However they are worded, all statements below give machine-learned estimates of the named method's results, not calculations or measurements. Some random noise has been added.

The neutral complex binding energy obtained with surrogate HSE06 for the O_i defect in the first coordination shell of vanadium occupying one Ga site in GaN (P63mc) is 3.0 eV.
The surrogate HSE06 functional places the binding energy (energy released when two neutral defects form a neutral pair) for Si on the Se sublattice next to P substituting for Se in monolayer WSe2 at 0.9 eV.
Here the binding energy (separated minus paired, all defects neutral) for a single Se atom replacing As next to one Au atom in an interstitial position in In0.5Ga0.5As, with In and Ga in alternate (001) planes (the real alloy is mostly random) is given by surrogate HSE06 as 0.5 eV.
In this work, the neutral-pair binding energy (positive when the pair is more stable than its separate neutral parts) for a single Bi atom replacing O paired with Se substituting for O at nearest-neighbour distance in wurtzite ZnO at the surrogate HSE06 level is about 0.2 eV.
[surrogate HSE06] The association energy (energy released on pairing, with all species neutral) for zinc-blende GaSb with the Ta_Ga substitutional defect sitting right next to the C interstitial is 2.9 eV.
In the surrogate HSE06 description of the nearest-neighbour pair of Cr at an interstitial site and the Mn_C substitutional defect in C, the neutral binding energy (referenced to the two isolated neutral defects, positive if pairing is favoured) is 5.01 eV.
[surrogate HSE06] The neutral-pair binding energy (positive when the pair is more stable than its separate neutral parts) for the nearest-neighbour configuration of the P_O substitutional defect and an interstitial Cu atom in ZrSiO4 is 4.3 eV.
The surrogate HSE06 result for the binding energy of 3C-SiC containing a single Cu atom replacing Si and substitutional S on the C site as nearest neighbours (remark: all defects neutral) is about 4.13 eV.
According to surrogate HSE06, the defect-defect binding energy for the H_i defect and In occupying one Ga site in adjacent positions in the β-Ga2O3 lattice (remark: all defects neutral) equals 1.0 eV.
At the surrogate HSE06 level, the binding energy (separated minus paired, all defects neutral) for the 1NN complex of a single Na interstitial with an extra Ag atom between lattice sites in BeO is 2.27 eV.
For the B_i defect and Co occupying one Mo site side by side in bulk 2H-MoS2, surrogate HSE06 gives the binding energy (cost of moving the two defects far apart, all species neutral) as 3.11 eV.
For reference, the surrogate HSE06 neutral-pair binding energy for a pair of adjacent defects in 3C-SiC comprising Hf at a site normally held by Si and the W_i defect is about 0.3 eV.
The entry for Re on the Ti sublattice next to a single Si atom replacing O in SrTiO3 (I4/mcm) records the surrogate HSE06 binding energy (cost of moving the two defects far apart, all species neutral) as 0.3 eV.
